compound, functional, areal energy density of the interface [J m-2]
Tl/β-Ga2O3(-201), ML-r²SCAN, 1.0